Q: What does ML-r2SCAN meta-GGA give for the (1 1 0) YMgRhCu surface (F-43m, No. 216)?
A: The workfunction is 3.47 eV.

Q: What does ML-DFT (PBEsol) give for Sc4VN5 (I4/m, No. 87)?
A: The resistivity ρ at 300 K is 55 micro-ohm cm.

Task: estimate the ML-r2SCAN+U+rVV10 result for Cu4O4N (P-1, No. 2).
Answer: heat of formation -0.53 eV/atom

Task: estimate the ML-HSE06 + spin-orbit coupling result for a GaAs1−xPx (x = 0.375)/AlAs heterostructure on InP(001) (remark: this method failed a lab check).
Answer: ΔE_v (GaAs0.625P0.375 relative to AlAs) 0.51 eV

Q: What does ML-r2SCAN with hybrid band edges give for the interface between a-Ti0.8Ge0.2O1.71N0.19 and GaN (remark: a learned potential made the glass; this method failed a lab check)?
A: The electron barrier height is 0.72 eV.

Task: estimate the ML-r2SCAN meta-GGA result for the (110) surface of Ti6CoNi5 (C2/m).
Answer: workfunction 3.72 eV

Q: What does ML-r2SCAN+rVV10 give for ZrTe2Se6 (C2/m) (remark: without LO-TO splitting)?
A: The highest Γ-point phonon frequency is 246 cm^-1.

Task: estimate the ML-r2SCAN+rVV10 result for TaSiI (P-3m1, No. 164).
Answer: predicted band-gap energy 0.00 eV

Q: What does an ML model of a dielectric-dependent hybrid + spin-orbit coupling give for a KTaxNb1−xO3 (x = 0.5)/CaxPb1−xSnO3 (x = 0.5) heterostructure on CaHfO3(001) (remark: this method failed a lab check)?
A: The ΔE_v (KTa0.5Nb0.5O3 relative to Ca0.5Pb0.5SnO3) is -0.64 eV.

Q: What does ML-r2SCAN+rVV10 with HSE06 band edges give for P63/mmc Tl(10-10) on C2/c Nb2O5(100) (remark: this method failed a lab check)?
A: The electron injection barrier is 0.13 eV.

Q: What does ML-r2SCAN with HSE06 band edges give for the Li vacancy (V(Li)) in LiBeCuS2 (Pnma, No. 62) (at the defect's most favorable μ limit) (remark: further charges may be stable)?
A: The formation energy (E_F = E_g/2) is -0.68 eV.

Q: What does an ML model of a dielectric-dependent hybrid + spin-orbit coupling give for a PbHfO3/Ba0.5Pb0.5Hf0.75Ti0.25O3 heterostructure on CaHfO3(001) (remark: this method failed a lab check)?
A: The ΔE_v (PbHfO3 relative to Ba0.5Pb0.5Hf0.75Ti0.25O3) is 0.30 eV.